Machine-learning estimates, not calculations

{"formula": "silver(001) coating on tantalum hemicarbide (01−12)", "xc": "estimated r2SCAN+rVV10", "remark": "this method has passed no lab check, and failed one on pairs that react", "work of interfacial separation per unit area [J m-2]": 2.61}
{"formula": "chromium dioxide (110) with a cadmium(10-11) overlayer", "xc": "estimated r2SCAN+rVV10", "interface separation energy [J m-2]": 1.25}
{"formula": "scandium dodecaboride (110) with a LaNi2(110) overlayer", "xc": "estimated r2SCAN+rVV10", "interface separation energy [J m-2]": 4.23}
{"formula": "Pm-3m SrTl(110) on Pbcn V2C(010)", "xc": "estimated r2SCAN+rVV10", "interface separation energy [J m-2]": 2.4}
{"formula": "Mg3NF3(100) with a titanium disulfide (0001) overlayer", "xc": "estimated r2SCAN+rVV10", "interface separation energy [J m-2]": 0.58}
{"formula": "copper aluminum ditelluride (110) with a niobium phosphide (001) overlayer", "xc": "estimated r2SCAN+rVV10", "remark": "this method failed a lab check: work of separation", "interface separation energy [J m-2]": 2.31}
{"formula": "calcium cyanamide (01-12) with a TiTc(111) overlayer", "xc": "estimated r2SCAN+rVV10", "remark": "this method failed a lab check: work of separation", "interface separation energy [J m-2]": 1.33}
{"formula": "chromium(110) coating on Ti-ended titanium silicon carbide (0001)", "xc": "estimated r2SCAN+rVV10", "remark": "this method has passed no lab check, and failed one on pairs that react", "work of interfacial separation per unit area [J m-2]": 4.24}
{"formula": "P63/mmc AuSn(10-11) on P63/mmc Sc2O2S(0001)", "xc": "estimated r2SCAN+rVV10", "remark": "this method failed a lab check: work of separation", "interface separation energy [J m-2]": 0.52}
{"formula": "magnesium sulfide (100) with a diiron boride (001) overlayer", "xc": "estimated r2SCAN+rVV10", "remark": "this method failed a lab check: work of separation", "interface separation energy [J m-2]": 1.56}
{"formula": "trigonal silica(10-10) with a Hf3Ge2(100) overlayer", "xc": "estimated r2SCAN+rVV10", "remark": "this method failed a lab check: work of separation", "interface separation energy [J m-2]": 3.02}
{"formula": "InGaAs2(112) [zincblende (110)] with a SrN6(011) overlayer", "xc": "estimated r2SCAN+rVV10", "interface separation energy [J m-2]": 0.61}